Estimates, from a fitted model

ML-estimated average volume per atom [Å^3]:
Ca2InUO6 | 13.47
UP2CO8F4 | 14.48
Th6Pd7Zr16 | 23.0
Cs4Th3Rh4O17 | 16.86
Cs3NpP5O2 | 28.1
USiPt | 18.46
Np0.3Er0.7 | 28.8
UH12Cl3O6 | 11.32